monolayer Bi2Se3 on PdTe2 by ML-r²SCAN+rVV10 with HSE06 band edges (remark: this method failed a lab check) => n-type barrier height -0.6 eV
amorphous B25Co46Fe22Nb7 by ML-r²SCAN (remark: a learned potential made the glass) => formation energy relative to the pure elements 0.0 eV per atom
La2Zn15Ga2 [R-3m], (01-18) surface by ML-r²SCAN => work function 3.9 eV
tetragonal Cl6Cs2RbV [I4/mmm] by ML-HSE06 => estimated electronic band gap 3.0 eV